As2F12Zn (space group C2/m) by ML-r²SCAN with spin–orbit coupling => valence-band spin splitting 0.0 meV
LaAg9Zn3 (space group C2/m) by ML-r²SCAN => transverse sound velocity 1.6 km/s
As7Cr8O48PaSn7Ti (space group C2) by ML-r²SCAN+U => estimated E_gap with SO coupling 1.6 eV
Br14Cu4I9K35O8 (space group Immm) by ML-r²SCAN => hole eff. mass (c direction) 24 m_0
AsNaZn (space group F-43m) by ML-HSE06 => estimated minimum direct band gap 1.0 eV
Zn56Cr2Co3Ni10 (space group I4/mmm) by ML-r²SCAN => imaginary dielectric function ε2 (interband only) at 0.75 eV 53
Y3NiSn3Pd3Pt2 (space group F-43m) by ML-r²SCAN => optical absorption per unit volume of a small spherical particle in water between 400 and 700 nm 24 μm²/μm³
SrZn (space group P42/mnm) by ML-r²SCAN => luminous transmittance of a 10 nm thick film 49 %
As5Ca3Cu2Mn2Si (space group Cm) by ML-r²SCAN => ρ 4.8 g/cm³
BaFr6H11Rb3 (space group P1) by ML-r²SCAN => conduction-band effective mass along c 0.6 m_0
O4SrZn (space group P21/c) by ML-r²SCAN+U => largest phonon band gap 464 1/cm
CaCo2MoO8P (space group P21/c), at T = 300 K by ML-r²SCAN+U => lattice thermal conductivity at a grain size of 100 nm 1.8 W/(m·K)
Ag5Co3Cr5Fe2S15 (space group C2/m) by ML-r²SCAN => slope of ln(magnetic moment) vs. ln(volume) 0.4
AuIn3O5Pb5 (space group Cmcm) by ML-r²SCAN => imaginary part of the dielectric constant at a wavelength of 633 nm 8
GaPd3Sr2Zn4 (space group P-4m2) by ML-r²SCAN => universal anisotropy index (5G_V/GR + KV/KR − 6) 1.0
SmScP2 (space group R-3m) by ML-r²SCAN => interconnect figure of merit ρλ 68 ×10⁻¹⁶ Ω m²
H3LiMg (space group P63/mmc) by ML-r²SCAN => electron effective mass for density of states calculations 0.7 m_0
Ir2Pd3Sc2 (space group Pbam) by ML-r²SCAN => C12 151 GPa
ordered In0.875Al0.125Sb (space group F-43m), neutral Al vacancy, Al-rich chemical potentials by ML-r²SCAN+rVV10 => ΔEf without atomic relaxation 3.0 eV
NdMoN3 (space group R3c), at 300 K by ML-r²SCAN => 50% thermal conductivity accumulation frequency 70 1/cm
beta-BeO, Mg-for-Be substitution, in the growth regime where the defect forms most readily by ML-r²SCAN with HSE06 band edges (remark: further charges may be stable) => defect formation energy at the valence band maximum (q = -1) 9.9 eV
AgSSeY (space group P63mc) by ML-r²SCAN shifted to the HSE06 gap with spin–orbit coupling => absorption threshold for vertical transitions at α = 1 μm⁻¹ 2.9 eV
S2Sc6SeTe3 (space group C2/m) by ML-r²SCAN+rVV10 => plasma frequency along the direction where it is lowest 1.3 eV
Cu13Ni48Zn17 (space group P3) by ML-r²SCAN => min(E_non-FM) − EFM 1 meV per magnetic atom